Mo(110) in contact with NiSi2(111) (fluorite structure) / ML-r²SCAN+rVV10 (remark: this method failed a lab check) / equilibrium wetting angle θ_eq 78 degrees
intermetallic ScFeSn (space group Pnma) / ML-r2SCAN meta-GGA / F_vib(100 K) 26.1 meV atom⁻¹
Cs2F5OSb (space group I4mm) / ML-HSE06 hybrid DFT / predicted lowest direct bandgap including spin-orbit interaction 5.49 eV
intermetallic Sc3MgIr2 (space group Cmmm) / ML-r2SCAN meta-GGA / bandwidth of hyperbolic dispersion 0.000 eV
copper nickel oxide (CuNi2O6) (space group P-31m) / ML-r²SCAN+U / unscreened Drude plasma frequency ħω_p 2.35 eV
intermetallic Pd2NiSnAl2 (space group C2/m) / ML-r2SCAN meta-GGA / largest local moment 0.185 Bohr magnetons
cobalt platinum chloride (CoPtCl6) (space group I4_1/acd) / ML-r²SCAN+U+rVV10 / highest spin moment in any atom-centred sphere 2.67 Bohr magnetons
ruthenium sulfide (RuS2) (space group Pnnm), 300 K / ML-r2SCAN meta-GGA / 90% thermal conductivity accumulation frequency 231 1/cm
VW3Se8 (space group P-6m2) / ML-HSE06 hybrid DFT / sub-gap reflectivity R 0.318
amorphous Te66Ta34 oxide / ML-r²SCAN with HSE06's shift (remark: a learned potential made the glass; this method failed a lab check) / real part of the refractive index at 633 nm 2.157
KBeH3 (space group P21/c) / ML-r2SCAN meta-GGA / energy separation between the two lowest conduction bands 0.10 eV
intermetallic Pd4Sr3Zn (space group I4/mmm) / ML-r2SCAN meta-GGA / localized surface plasmon resonance quality factor −ε_1/ε_2 at 633 nm 0.48